Machine-learning estimates for possibly hypothetical materials (not simulated directly).

Q: What does ML-DFT-r2SCAN give for Ra4Ca2P3N3O9 in C2, no. 5?
A: The static dielectric constant ε0 is 13.8.

Q: What does ML-r²SCAN+U and HSE06 give for CoPa2O6 in P42/mnm, no. 136?
A: The static dielectric constant ε0 is 20.8.

Q: What does ML-r²SCAN and r²SCAN+rVV10 give for InGa3Te4 in P21/c?
A: The static dielectric constant ε0 is 10.8.

Q: What does ML-DFT-r2SCAN give for Cs2Sc(HPO3)2Cl in P-3m1?
A: The static dielectric constant ε0 is 6.9.

Task: estimate the ML-DFT-HSE06 result for Lu2CdGeO6 in P21/c, no. 14.
Answer: static dielectric constant ε0 18.7

Q: What does ML-r²SCAN and r²SCAN+rVV10 give for Nd3AsTe3 in I4132, no. 214?
A: The static dielectric constant ε0 is 21.0.

Task: estimate the ML-DFT-r2SCAN result for Ba3Al2N4 in Pnna, no. 52.
Answer: static dielectric constant ε0 26.0

Task: estimate the ML-r²SCAN and r²SCAN+rVV10 result for tellurium monoxide (TeO) in P212121, no. 19.
Answer: static dielectric constant ε0 15.8

Task: estimate the ML-r²SCAN+U and HSE06 result for Cs4Ga2Co2O11 in P21/c, no. 14.
Answer: static dielectric constant ε0 7.8

Task: estimate the ML-r²SCAN+U and HSE06 result for Sc4Fe2Cu3N12O42 in Pmn21, no. 31.
Answer: static dielectric constant ε0 6.7

Q: What does ML-DFT-r2SCAN give for In7Se10 in R32, no. 155?
A: The static dielectric constant ε0 is 11.0.

Q: What does ML-DFT-r2SCAN give for Al2(HBO3)3 in P63/m?
A: The static dielectric constant ε0 is 5.53.